Q: What does ML-r²SCAN and r²SCAN+rVV10 give for orthorhombic Cd₄S₃Se (#31)?
A: The refractive index is 2.38.

Task: estimate the ML-DFT (r2SCAN) result for K2Pt(GeN)4Cl2 (P21/c).
Answer: longitudinal sound speed 3.85 km/s

Q: What does ML-DFT (r2SCAN) give for Li8CeO6 (R-3)?
A: The density is 3.35 g/cm³.

Q: What does ML-r²SCAN+rVV10 give for SrB2O4 (C2/c)?
A: The Young's modulus is 110 GPa.

Task: estimate the ML-DFT (r2SCAN) result for tetragonal Nb₂O₇RaRb₂ (#139).
Answer: predicted least direct gap with spin-orbit coupling 2.41 eV

Q: What does ML-DFT (r2SCAN) give for cubic Ag₃FO₄S (#215)?
A: The largest longitudinal g is 295 mV m/N.

Task: estimate the ML-DFT (r2SCAN) result for cubic Ca₃N₂.
Answer: r2SCAN gap without the coupling 1.58 eV

Task: estimate the ML-DFT (r2SCAN) result for a neutral vacancy on the boron sublattice (V_{B}) in hexagonal BSb₂Sr (#180) (B-rich conditions).
Answer: change of net moment 0.34 μB

Q: What does ML-DFT (r2SCAN) give for tetragonal AlCu₂SrZn (#119)?
A: The sunlight absorbed by an opaque piece is 25.4 %.

Task: estimate the ML-DFT (r2SCAN) result for triclinic Cu₆GaIn₄LuO₁₂ (#2).
Answer: predicted least direct gap 1.12 eV

Q: What does ML-r²SCAN+rVV10 give for Ti2Ni3As4 (P-6m2)?
A: The zero point energy is 34.0 meV/atom.

Task: estimate the ML-DFT (r2SCAN) result for Y6Au5In (Immm).
Answer: interband ε2 (2 eV) 9.7

Q: What does ML-r²SCAN+U and HSE06 give for rhombohedral CoIn₂Se₆Sn (#146)?
A: The largest longitudinal e is 0.31 C/m².

Task: estimate the ML-r²SCAN+rVV10 shifted to the HSE06 gap result for RbNa2PuCl6 (R3).
Answer: refractive index at 589 nm (across c) 1.60

Task: estimate the ML-DFT (r2SCAN) result for Zr3SnN (Cmmm).
Answer: density 7.29 g/cm³

Q: What does ML-DFT (r2SCAN) give for orthorhombic Cu₃Pt₄Zr (#51)?
A: The interband ε2 (5 eV) is 8.07.